ML estimates for real and hypothetical materials (not calculations):

When SrBeAlB2O6F(0001) (space group R3, #146) is calculated with ML-DFT-r2SCAN, the ionization energy is 5.75 eV.